Rough figures, taken from calculations and perturbed at random

approximate HSE06 predicts that interstitial Al (Al<sub>i</sub>) diffusion in TiO<sub>2</sub> (titanium dioxide) (space group No. 141) (anatase, +3 charge state) has an E<sub>mig</sub> for 3D diffusion of 1.42 eV. approximate r²SCAN predicts that Ca migration by the vacancy mechanism in YOF (space group R-3m) (rhombohedral, on Y's site, paired with a vacancy of Y, charge -4) (remark: The guest and the vacancy have formal charges of one sign, so they may repel, and be kept together only by the definition) has a migration barrier within the (0 0 1) plane of 3.57 eV. approximate HSE06 gives Co migration by the interstitial mechanism in GeO2 (space group P42/mnm) (rutile, charge +2, unpaired electrons: 1) (remark: By the program's test, r2SCAN's top is a crossing of two electronic states, and not a smooth saddle; If the spin changes on the way, to 3 unpaired electrons, the barrier in r2SCAN could be as low as 0.66 eV; If the spin changes on the way, to 3 unpaired electrons, the barrier in HSE06 could be as low as 0.41 eV) a [0 0 1] migration barrier of 0.63 eV. approximate r²SCAN gives interstitial Au (Au<sub>i</sub>) diffusion in BN (boron nitride) (space group No. 216) (zinc-blende, -1 charge state) an E<sub>mig</sub> for 3D diffusion of 5.7 eV.